# ML estimates for known or invented materials (not first-principles results)

Formula; Space group; Functional; Spectral width of the indefinite-permittivity range [eV]
La4BaO2Fe; P2/m; ML-r2SCAN; 0.000
Y2Mg2Sc13AsPd5; P4/nmm; ML-r2SCAN; 0.000
MgMoAs4; P6/mmm; ML-r2SCAN; 0.000
SrNb3Au2; P6/mmm; ML-r2SCAN; 0.000
NiZrAu4; P4/mmm; ML-r2SCAN; 0.000
Ce3Mg2Au4; C2/m; ML-r2SCAN; 0.000
ThAsTe2; Cmcm; ML-r2SCAN+rVV10; 1.028
Ba2PtZn3Ge4; P-4m2; ML-r2SCAN; 0.000
W2AuPt; Cmmm; ML-r2SCAN; 0.000
Mg6Fe7Pd7Rh2; Pm; ML-r2SCAN; 0.000
Zn5IrAl4; P4/mmm; ML-r2SCAN; 0.000
CuNiRuRh; Pmma; ML-r2SCAN; 0.000